Formula	Method	Remark	low-frequency dielectric constant
amorphous germanium titanium oxide (Ge0.8Ti0.2O2)	ML-r2SCAN meta-GGA	a learned potential made the glass	7.09
a-NbTaAlOx (Nb:Ta:Al = 52:24:24)	ML-r2SCAN meta-GGA	a learned potential made the glass	16.6
amorphous aluminum silicon oxide (Si/(Al+Si) = 0.07)	ML-r2SCAN meta-GGA	a learned potential made the glass	8.2
amorphous indium germanium tin tantalum oxide (Ge/(In+Ge+Sn+Ta) = 0.1, Sn/(In+Ge+Sn+Ta) = 0.08, Ta/(In+Ge+Sn+Ta) = 0.03)	ML-r2SCAN meta-GGA	a learned potential made the glass	15.8
a-In–Sb–Se (11 at.% In, 56 at.% Sb and 33 at.% Se)	ML-r2SCAN meta-GGA	a learned potential made the glass	39.5
amorphous As51Ge13Se36	ML-r2SCAN meta-GGA	a learned potential made the glass	12.1
a-AlSiCaOx (Al:Si:Ca = 69:18:13)	ML-r2SCAN meta-GGA	a learned potential made the glass	8.0
amorphous Ti79Si18Zr3 oxide	ML-r2SCAN meta-GGA	a learned potential made the glass	21.3
a-Si-Zr-O-N (cation ratio Si:Zr = 54:46, N/(N+O) = 0.19)	ML-r2SCAN meta-GGA	a learned potential made the glass	12.0
amorphous Fe58Zn35Ca7 oxynitride with 50% N	ML-r2SCAN meta-GGA	a learned potential made the glass	15.8
a-NbYBOx (Nb:Y:B = 38:37:25)	ML-r2SCAN meta-GGA	a learned potential made the glass	16.9
a-TiMgZrOx (Ti:Mg:Zr = 56:25:19)	ML-r2SCAN meta-GGA	a learned potential made the glass	23.9
a-GeSi (atomic ratio Ge:Si = 30:70)	ML-r2SCAN meta-GGA	a learned potential made the glass	16.1
a-BaBiLaOx (Ba:Bi:La = 44:40:16)	ML-r2SCAN meta-GGA	a learned potential made the glass	16.5
a-Zr-Si-O-N (cation ratio Zr:Si = 59:41, N/(N+O) = 0.24)	ML-r2SCAN meta-GGA	a learned potential made the glass	16.1
a-Ta–Ge–Si (38 at.% Ta, 34 at.% Ge and 28 at.% Si)	ML-r2SCAN meta-GGA	a learned potential made the glass	18.8